Estimates, from a fitted model

# ML-estimated formation enthalpy [eV per atom]; ML-estimated mean atomic volume [Å³]; ML-estimated highest zone-centre phonon frequency [cm-1]; ML-estimated volume modulus [GPa]
Rh2Se3 -0.46, 17.83, 276, 120
AgY2 (No. 139) -0.23, 27.1, 142, 55
SrYb2 -0.07, 44.5, 107, 16
Na7Sn2 -0.25, 29.8, 185, 19
Ca13Nd2 -0.03, 43.1, 172, 19
B13CoFe4 (No. 128) -0.24, 7.54, 953, 230
MgS3Se4Si3 -0.8, 25.2, 593, 22
Sr3LaGe7 -0.62, 24.9, 235, 54
Ce2Ir -0.62, 26.4, 162, 53
HgSe2 -0.15, 25.3, 246, 47
Sn0.98Ga0.02O2 -2.0, 11.79, 789, 210
SnHI3 -0.33, 34.6, 1020, 11
Nb6.84Ni6.16 -0.23, 14.33, 308, 200
Ge2LuNaO6 -2.5, 12.84, 898, 100
BiSe0.5S0.5I -0.38, 30.9, 265, 23
Ag3SCl -0.29, 20.7, 287, 48